Estimates for ideal, clean interfaces

- orthorhombic AuSn₄(001)/rhombohedral YI₃(0001): ML-r2SCAN+rVV10 (remark: this method failed a lab check: work of separation) work of separation W_sep 0.22 J/m²
- emplectite BiCuS₂(001)/orthorhombic BaNb₂O₆(001): ML-r2SCAN+rVV10 work of separation W_sep 0.99 J/m²
- orthorhombic TiGe₂(001)/tetragonal InGaAs₂(001) [zincblende (100)]: ML-r2SCAN+rVV10 (remark: this method failed a lab check: work of separation) work of separation W_sep 1.37 J/m²
- rhombohedral Bi₃Se₄(0001)/orthorhombic Cd₂GeAs₄(100): ML-r2SCAN+rVV10 (remark: this method failed a lab check: work of separation) work of separation W_sep 0.32 J/m²
- R-3m RbTbS2(10-14) on I-42m Cu2CdSiTe4(110): ML-r2SCAN+rVV10 work of separation W_sep 0.52 J/m²
- cubic RbBr(110)/tetragonal RbAlF₄(001): ML-r2SCAN+rVV10 work of separation W_sep 0.22 J/m²
- rhombohedral NiS(11-20)/orthorhombic Cu₃Sn(001): ML-r2SCAN+rVV10 work of separation W_sep 1.38 J/m²
- orthorhombic FeAl₃Si₂(001)/CsCl-type YbIn(100): ML-r2SCAN+rVV10 work of separation W_sep 2.38 J/m²
- R-3m NaTmS2(10-14) on Amm2 BaTiO3(010): ML-r2SCAN+rVV10 work of separation W_sep 0.83 J/m²
- α-Pt₂Si(112)/hexagonal Hf₅Ge₃(10-10): ML-r2SCAN+rVV10 work of separation W_sep 4.1 J/m²
- Fm-3m PtSn2(111) on Fm-3m Co2FeGa(111): ML-r2SCAN+rVV10 work of separation W_sep 2.8 J/m²
- tetragonal NbPd₃(101)/hexagonal Li₃As(10-10): ML-r2SCAN+rVV10 (remark: this method failed a lab check: work of separation) work of separation W_sep 2.08 J/m²
- P4/mmm FeNi(101) on Fm-3m PbS(110): ML-r2SCAN+rVV10 (remark: this method failed a lab check: work of separation) work of separation W_sep 1.66 J/m²
- tetragonal MnGa(001)/B2 TbMg(100): ML-r2SCAN+rVV10 work of separation W_sep 3.02 J/m²
- cubic InSb(110)/orthorhombic BaCu₂Se₂(001): ML-r2SCAN+rVV10 work of separation W_sep 0.88 J/m²
- cubic TiNiSn(110)/cubic SrMnO₃(110): ML-r2SCAN+rVV10 work of separation W_sep 2.83 J/m²
- orthorhombic PdGe(011)/tetragonal Sn(110): ML-r2SCAN+rVV10 work of separation W_sep 1.46 J/m²
- Pm-3m ZrIr3(111) on Fm-3m Co2MnAl(110): ML-r2SCAN+rVV10 work of separation W_sep 4.7 J/m²
- P6/mmm LaZn5(11-21) on Im-3m Li(100): ML-r2SCAN+rVV10 work of separation W_sep 1.63 J/m²
- rutile IrO₂(100)/skutterudite IrSb₃(110): ML-r2SCAN+rVV10 (remark: this method failed a lab check: work of separation) work of separation W_sep 2.39 J/m²
- P63/mmc Zr(0001) on P63/mcm Zr5Al3C(0001): ML-r2SCAN+rVV10 work of separation W_sep 3.85 J/m²
- monoclinic Co₂Al₉(001)/cubic InP(110): ML-r2SCAN+rVV10 (remark: this method failed a lab check: work of separation) work of separation W_sep 1.56 J/m²
- C15 NdMg₂(111)/orthorhombic YFeO₃(110): ML-r2SCAN+rVV10 (remark: this method failed a lab check: work of separation) work of separation W_sep 2.93 J/m²
- LaAlO₃(10−10) (rhombohedral perovskite structure) with a La(111) overlayer: ML-r2SCAN+rVV10 (remark: this method failed a lab check: a work of adhesion's change between two substrates) work of separation W_sep 1.57 J/m²